Machine-learning estimates, not calculations

Compound & Space group & Case & Method & Result \\
\hline
2H-WSe2 & - & interstitial F next to interstitial H & ML-estimated HSE06 & charge-neutral pair binding energy 1.93 eV \\
wurtzite ZnO & P63mc & one N atom in place of a host O atom paired with one Ni atom in an interstitial position at nearest-neighbour distance & estimated HSE06 & binding energy for N_O(0) + Ni_i(+1) → N_O–Ni_i(+1) 1.23 eV \\